Surrogate-model predictions

[ML-estimated r2SCAN+rVV10] AgAuF4(110) on top of MgSiAs2(110): work of interfacial separation = 1.13 J m⁻²